Estimates, from a fitted model

# ML-estimated thermal conductivity [W/(cm K)]; ML-estimated volume per atom V₀ [Å³]; ML-estimated nanoindentation hardness [gigapascals]
ZnSnPSb 0.0296 26.3 4.5
Mg₂TaN₃ 0.054 10.61 13
Mg₀.₆Cd₀.₄Se 0.0268 26.7 1.3
HoSe₀.₈₅S₀.₁₅ (Fm3̄m) 0.146 22.6 3.5
GdCuP₂ (P4/nmm) 0.185 17.37 4.3
Ba₀.₇₇Sr₀.₂₃SnO₃ 0.0418 13.78 10
Y5Fe2Te1.88S0.12 (Cmcm) 0.0161 25.0 3.7
Na₃Au₂Br₉ 0.0052 30.4 0.57
TaSe₁.₉₉Te₀.₀₁ 0.079 21.9 2.5
LiBiSe₂ (Fm3̄m) 0.0083 23.9 0.9
C0.95O0.05 0.86 8.73 35
Ag₀.₁₆Cu₀.₈₄P 0.0312 16.00 4.3
RbGaTe₂ 0.0116 35.5 1.0
NiNbSeO 0.0428 14.62 5.1
Al₂Si₂O₇ (P4₁) 0.069 11.14 12
Sc₀.₉₅Ho₀.₀₅BO₃ 0.151 10.29 8